# Output of a DFT surrogate (not simulated directly)

Compound  Method  Remark  Valence band step from β-Al0.25In0.25Ga1.5O3 to β-In0.25Ga1.75O3 [eV]
β-In0.25Ga1.75O3/β-Al0.25In0.25Ga1.5O3 heterojunction (substrate: β-AlIn0.25Ga0.75O3(001))  an ML model of a dielectric-dependent hybrid + SOC  this method failed a lab check  -0.01